# Values estimated by a neural network for real and hypothetical materials (not first-principles results)

Q: What does ML-r²SCAN+rVV10 with HSE06 band edges give for Ni(001) on a CaF₂(110) substrate?
A: The electron injection barrier is 4.11 eV.

Task: estimate the ML-r²SCAN+rVV10 with HSE06 band edges result for Os(0001) on SiO2(100) (rutile structure).
Answer: electron injection barrier 3.04 eV

Q: What does ML-r²SCAN+rVV10 with HSE06 band edges give for Ir(001) on a Si-terminated La₂SiO₅(010) substrate?
A: The electron injection barrier is 2.91 eV.

Task: estimate the ML-r²SCAN+rVV10 with HSE06 band edges result for Cu₃Au(111) on a ThO₂(110) substrate.
Answer: electron injection barrier 3.48 eV